{"compound": "monoclinic GaMn8Ta3", "space_group": "C2/m", "method": "ML-r²SCAN", "estimated energy gap [eV]": 0.00}
{"compound": "tetragonal Be2Rh5VMg2", "space_group": "P4/mbm", "method": "ML-r²SCAN, quasi-harmonic to first order", "mean linear thermal expansion coefficient at 300 K from r2SCAN [10⁻⁶/K]": 9.5}
{"compound": "Ta2Se/PdSe2 monolayer", "method": "ML-r²SCAN+rVV10 with HSE06 band edges", "remark": "this method failed a lab check", "Schottky barrier to the conduction band [eV]": 0.60}
{"compound": "P63/mmc Na3P(0001) on P-4m2 AlInAs2(100) [zincblende (110)]", "method": "ML-r²SCAN+rVV10 with HSE06 band edges", "valence band offset of Na3P with respect to AlInAs2 [eV]": 0.24}
{"compound": "rhombohedral NiFeTi2Sb2", "space_group": "R3m", "system": "absolute temperature 300 K", "method": "ML-r²SCAN", "κ_lat without phonon-isotope scattering [W/mK]": 17.7}
{"compound": "Ca6RuF12", "space_group": "R-3", "method": "ML-r²SCAN", "electron effective mass m* [m_0]": 18.1}
{"compound": "indium strontium gallium oxide glass (In0.44Sr0.43Ga0.13O1.285)", "method": "ML-r²SCAN", "remark": "a learned potential made the glass", "static dielectric constant": 13.9}
{"compound": "tetragonal Au14Pt7Ga18Mg12", "space_group": "P4/mmm", "method": "ML-r²SCAN", "compression modulus [GPa]": 108}
{"compound": "cubic BeY2Se4", "space_group": "Fd-3m", "system": "absolute temperature 300 K", "method": "ML-r²SCAN+rVV10", "κ_lat without phonon-isotope scattering [W/mK]": 4.5}
{"compound": "Ag(111) coating on SnO2(100)", "method": "ML-r²SCAN+rVV10", "remark": "this method failed a lab check", "work of interfacial separation per unit area [J/m^2]": 0.93}
{"compound": "monoclinic Sn5S6", "space_group": "C2/m", "method": "ML-rev-vdW-DF2", "ΔE_f [eV/atom]": -0.42}
{"compound": "amorphous Co75Ta18Fe7", "method": "ML-r²SCAN", "remark": "a learned potential made the glass", "formation energy per atom (E_form) [eV/atom]": 0.06}
{"compound": "Fm-3m RbBr(100) on I4/mcm SrS2(112)", "method": "ML-r²SCAN+rVV10", "remark": "this method failed a lab check", "interface separation energy [J/m^2]": 0.40}
{"compound": "cubic Ta", "space_group": "Im-3m", "system": "dilute-limit Ir incorporation", "method": "ML-r²SCAN", "enthalpy of solution from the pure element [eV]": -1.91}
{"compound": "orthorhombic Co3Th2Yb4C3", "space_group": "Cmcm", "system": "(170) facet", "method": "ML-GGA-PBEsol", "work function φ [eV]": 3.03}
{"compound": "amorphous HfSiO4 with an Al3Lu overlayer", "method": "ML-r²SCAN", "remark": "a learned potential made the glass", "unrelaxed work of adhesion [J/m^2]": 1.61}